Machine-learning estimates, not calculations

Q: What does ML-estimated hybrid DFT (HSE06) give for a strontium–tellurium defect pair (SrZr–TeO) in monoclinic zirconium oxide [P21/c]?
A: The binding energy (positive if they attract) (between neutral defects) is 2.92 eV.

Task: estimate the estimated hybrid DFT (HSE06) result for Mo on Ti's site next to interstitial H in rutile TiO2 [P42/mnm].
Answer: binding energy (positive if they attract) (Mo_Ti(+2) + H_i(+1) → Mo_Ti–H_i(+3)) 0 eV

Task: estimate the ML-predicted hybrid DFT (HSE06) result for La on Ga's site next to S on O's site in β-Ga2O3 [C2/m] (remark: shallow levels aren't counted).
Answer: transition level above valence band (+2/0) 1.8 eV

Task: estimate the surrogate hybrid DFT (HSE06) result for a lithium–strontium defect pair (LiZr–SrHf) in HZO [Pc] (ordered arrangement of the alloy atoms).
Answer: binding energy (positive if they attract) (Li_Zr(-1) + Sr_Hf(-2) → Li_Zr–Sr_Hf(-3)) 0.7 eV

Q: What does estimated hybrid DFT (HSE06) give for a lutetium–yttrium defect pair (LuAl–YAl) in alpha-aluminium oxide?
A: The binding energy (positive if they attract) (Lu_Al(+1) + Y_Al(+1) → Lu_Al–Y_Al(+2)) is 0.02 eV.

Q: What does ML-predicted hybrid DFT (HSE06) give for a niobium–manganese defect pair (Nb_Hf–Mn_i) in baddeleyite-type hafnium dioxide?
A: The binding energy (positive if they attract) (Fermi level at mid-gap) is 0.07 eV.

Q: What does surrogate hybrid DFT (HSE06) give for a phosphorus–silicon defect pair (P_Si–Si_i) in c-silicon (remark: shallow levels aren't counted)?
A: The transition level above valence band (0/-1) is 0.83 eV.

Q: What does estimated hybrid DFT (HSE06) give for Fe on Ga's site next to interstitial N in zinc-blende GaAs [F-43m]?
A: The binding energy (positive if they attract) (Fe_Ga(0) + N_i(0) → Fe_Ga–N_i(0)) is 0.74 eV.

Q: What does surrogate hybrid DFT (HSE06) give for Br migration by the interstitial mechanism in CdTe [F-43m] (zinc-blende, charge +1)?
A: The migration barrier is 0.68 eV.

Q: What does ML-estimated DFT (r2SCAN) give for zirconium interstitial migration in orthorhombic disilicon dinitride oxide [Cmc21] (q=+4)?
A: The migration barrier is 1.49 eV.

Q: What does ML-predicted hybrid DFT (HSE06) give for a beryllium–calcium defect pair (BeSn–CaSn) in tetragonal rutile stannic oxide (remark: shallow levels aren't counted)?
A: The transition level above valence band (0/-1) is 1.15 eV.

Task: estimate the surrogate hybrid DFT (HSE06) result for a calcium–chlorine defect pair (Ca_Ga–Cl_i) in hexagonal gallium(III) nitride.
Answer: binding energy (positive if they attract) (Ca_Ga(0) + Cl_i(+1) → Ca_Ga–Cl_i(+1)) 0.8 eV